Predictions of a model fitted to DFT for materials that may not exist

compound & symmetry & functional & remark & highest phonon wavenumber at q = 0 (without LO–TO splitting) [cm-1] \\
\hline
tetragonal Nb$_{21}$S$_{8}$ & I4/m, No. 87 & ML-r²SCAN & without LO-TO splitting & 382 \\
AgF3 & R-3c & ML-r²SCAN & without LO-TO splitting & 496 \\